CuZn(110)/ML PtTe2 by ML-r2SCAN+rVV10 -> unrelaxed work of separation 0.96 J/m²